crystal & symmetry & case & functional & remark & result \\
\hline
Dy₅SCs₄ & P4/mmm & (215) surface plane & ML-r2SCAN meta-GGA & - & surface formation energy 0.3 J/m^2 \\
Nb2RuPd8 & P4/mmm & - & ML-r2SCAN meta-GGA & - & shear modulus of elasticity 90 GPa \\
Cd₂Pd₃O₈ & R3̄m & - & ML-HSE06 hybrid DFT & - & predicted electronic band gap 2.6 eV \\
Ni2GaGe3 & P-4m2 & - & ML-r2SCAN meta-GGA & - & bulk modulus K 125 GPa \\
ditungsten boride/gallium arsenide (001) Schottky contact & - & - & ML-r2SCAN with HSE06 band edges & this method failed a lab check & electron Schottky barrier 0.6 eV \\
strontium(111)–hafnium silicate (100) interface & - & - & ML-r2SCAN+rVV10 with HSE06 band edges & - & electron Schottky barrier 1.7 eV \\
Fe₇Pd₂ & P3̄m1 & (0001) surface plane & ML-r2SCAN meta-GGA & - & surface formation energy 1.8 J/m^2 \\
Cs3CaIn3As4 & Ibam & - & ML-r2SCAN+rVV10 & without LO-TO splitting & ω_max(Γ) 232 cm^-1 \\
ordered Ga₀.₈₇₅Al₀.₁₂₅As & F4̄3m & magnesium atom occupying an aluminum lattice site & ML-r2SCAN with HSE06 band edges & further charges may be stable & (0/−1) level relative to the valence band maximum 0.0 eV \\
Ba3Mg2FeO9 & P-3m1 & - & ML-r2SCAN+U & without LO-TO splitting & ω_max(Γ) 649 cm^-1 \\
ZnPuO₃ & C2/m & - & ML-r2SCAN+U, with HSE06's ε∞ & - & εs 17 \\
Sc₆PdIn₂ & P6̄2m & (101̄0) surface plane & an ML model of the study of adsorption in HSE06 (starting from r2SCAN+rVV10's structures) & - & ΔE_ads(CO) at the HSE06 level -3.1 eV \\
amorphous Zr₅₄As₁₇Si₅S₂₄ & - & - & ML-r2SCAN+rVV10 & a learned potential made the glass & formation energy -1.2 eV atom⁻¹ \\
cubic indium antimonide (110) on top of cubic germanium(110), fit 2 & - & - & ML-r2SCAN+rVV10 with HSE06 band edges & - & valence band discontinuity ΔEv (positive if higher in the film) -0.4 eV \\
P-6m2 WC(11-20) on R3m MoS2(0001) & - & - & ML-r2SCAN+rVV10 with HSE06 band edges & this method failed a lab check & electron Schottky barrier 0.5 eV \\
In0.5Ga0.5As/In0.5Al0.5As on In0.625Ga0.375P(001) & - & - & ML-HSE06+SOC & this method failed a lab check & conduction band discontinuity ΔEc (positive if higher in the second layer) 0.5 eV \\
TlCdAlF6 & Imma & - & ML-r2SCAN meta-GGA & - & me* 1.2 m₀ \\
Li2Si2SeO8 & Fmmm & - & ML-r2SCANh & - & predicted electronic band gap 4.5 eV \\
α-Ta(110) on a chalcopyrite CuBS₂(103) substrate & - & - & ML-r2SCAN+rVV10 & this method failed a lab check & work of interfacial separation 2.9 J/m^2 \\
CsNaGe2 & P21/c & - & ML-r2SCAN meta-GGA & - & ΔEf -0.3 eV atom⁻¹ \\
LaAsGa & P6₃/mmc & (213̄0) surface plane & ML-r2SCAN meta-GGA & - & work function Φ 3.4 eV \\
Fm-3m Ir(100) on C2/c V2Se9(110) & - & - & ML-r2SCAN+rVV10 with HSE06 band edges & this method failed a lab check & electron Schottky barrier 1.0 eV \\
Ti₃₄H₂₈N₆O₂ & P1̄ & - & ML-r2SCAN+rVV10 & - & predicted electronic band gap 0.0 eV \\
La₃N₄H₃ & R3m & - & ML-r2SCAN meta-GGA & - & predicted electronic band gap 1.7 eV \\